Surrogate-model predictions

Calculations on monoclinic Ir4Si5(10-1) on rhombohedral BaSnF6(11-20) with estimated r2SCAN+rVV10 (remark: this method failed a lab check: work of separation) yield a W_sep of 0.51 J/m^2.
Calculations on cubic Pd3Sn(111) on cubic K2O(111) with estimated r2SCAN+rVV10 (remark: this method failed a lab check: work of separation) yield a W_sep of 0.59 J/m^2.
Calculations on the interface between CoAl(110) and KCl(001) (rock salt type) with estimated r2SCAN+rVV10 (remark: this method failed a lab check: a work of adhesion's change between two substrates) yield a W_sep of 0.35 J/m^2.
With estimated r2SCAN+rVV10, we obtain for the interface between Pt(111) and C(111) (diamond structure) (remark: this method failed its lab check) a W_sep of 2.05 J/m^2.
With estimated r2SCAN+rVV10, we obtain for R-3m Ba3P2O8(0001) on C2/c Nb2O5(100) a W_sep of 0.42 J/m^2.
Calculations on hexagonal MgB2(10-10) on cubic HfO2(110) with estimated r2SCAN+rVV10 (remark: this method failed a lab check: work of separation) yield a W_sep of 2.3 J/m^2.
With estimated r2SCAN+rVV10, we obtain for P42/mnm Bi2MgO6(110) on Fd-3m C(110) a W_sep of 2.75 J/m^2.
With estimated r2SCAN+rVV10, we obtain for P4/mbm Nb3Si2(100) on I41/amd Sn(100) a W_sep of 2.44 J/m^2.
Calculations on the interface between Li(110) and WSi2(001) (molybdenum disilicide type) with estimated r2SCAN+rVV10 (remark: this method has passed no lab check, and failed one on pairs that react) yield a W_sep of 2.39 J/m^2.
With estimated r2SCAN+rVV10, we obtain for hexagonal Zr5Al3C(10-11) on rhombohedral RbTbSe2(10-14) (remark: this method failed a lab check: work of separation) a W_sep of 1.32 J/m^2.
Calculations on P42/mnm GeO2(110) on P-62m SrAs(10-10) with estimated r2SCAN+rVV10 yield a W_sep of 1.61 J/m^2.
With estimated r2SCAN+rVV10, we obtain for orthorhombic MgGeN2(010) on orthorhombic CdP2(110) a W_sep of 0.83 J/m^2.